According to ML-r2SCAN, SrMg2WN4 (space group Pmn21) has a low-frequency dielectric constant of 10.1.
At the ML-r2SCAN level, Gd6Mg17Ni6Pt3O35 (space group C2/m) shows a low-frequency dielectric constant of 15.6.
At the ML-r2SCAN level, HTa3O8 (space group P21/c) shows a low-frequency dielectric constant of 27.7.
At the ML-r2SCAN level, SrZn2(BO3)2 (space group P212121) shows a low-frequency dielectric constant of 8.6.
At the ML-HSE06 level, Ca5H2Si2O8 (space group P21/c) shows a low-frequency dielectric constant of 12.6.
At the ML-r²SCAN+U and HSE06 level, LaGd3Bi2O9 (space group Ama2) shows a low-frequency dielectric constant of 19.1.
According to ML-r²SCAN+U, with PBEsol+U's ε∞, Ca16SnV15O48 (space group P-1) has a low-frequency dielectric constant of 62.2.
At the ML-r²SCAN+U+rVV10 and HSE06 level, Mn3Sc2Cl8 (space group C2/m) shows a low-frequency dielectric constant of 6.7.
According to ML-r2SCAN, PbMnO3 (space group P21/m) has a low-frequency dielectric constant of 22.7.
At the ML-r²SCAN and HSE06 level, Ga2GeO4(OH)2 (space group Pna21) shows a low-frequency dielectric constant of 9.2.
According to ML-r²SCAN and PBEsol, YNbO4 (space group P-6m2) has a low-frequency dielectric constant of 25.9.
At the ML-HSE06 level, SrLaNb2O3N3 (space group P1) shows a low-frequency dielectric constant of 58.5.
According to ML-r2SCAN, Zn5Ga9Ge5BN20 (space group I-4) has a low-frequency dielectric constant of 10.2.
According to ML-r²SCAN and r²SCAN+rVV10, RbKWS4 (space group P21/m) has a low-frequency dielectric constant of 6.8.
According to ML-r²SCAN and r²SCAN+rVV10, Fr2HfCl6 (space group Fm-3m) has a low-frequency dielectric constant of 5.63.
According to ML-r²SCAN and r²SCAN+rVV10, CsRb2AlS3 (space group P3) has a low-frequency dielectric constant of 7.2.
At the ML-r2SCAN level, SrSc2S4 (space group P21/m) shows a low-frequency dielectric constant of 15.8.
According to ML-r²SCAN0, AlRe3O12 (space group C2/c) has a low-frequency dielectric constant of 4.52.
At the ML-r²SCAN and HSE06 level, CuInF6 (space group R-3) shows a low-frequency dielectric constant of 6.6.
At the ML-r2SCAN level, Pb2(CO3)F2 (space group Pbcn) shows a low-frequency dielectric constant of 29.8.
At the ML-r2SCAN level, KCuHf2Se5 (space group Cmcm) shows a low-frequency dielectric constant of 27.4.
According to ML-r²SCAN+U, with HSE06's ε∞, CaBiScTiO6 (space group P4/mmm) has a low-frequency dielectric constant of 52.6.
At the ML-r²SCAN and r²SCAN+rVV10 level, K2PdSi5S12 (space group P31c) shows a low-frequency dielectric constant of 7.3.
At the ML-r2SCAN level, HgF2 (space group Pa-3) shows a low-frequency dielectric constant of 13.2.